Estimates for ideal, clean interfaces

estimated r2SCAN+rVV10 run on CaSnF6 (01-12) (R-3)/ScVO4 (100) (I41/amd) finished: work of separation = 0.96 J/m²